Estimated by a model fitted to DFT

formula; case; functional; charge-conserving binding energy for Ga_P(-1) + Ga_P(0) → Ga_P–Ga_P(-1) [eV]
zinc-blende InP; Ga occupying one P site in the first coordination shell of substitutional Ga on the P site; ML-HSE06; 0.67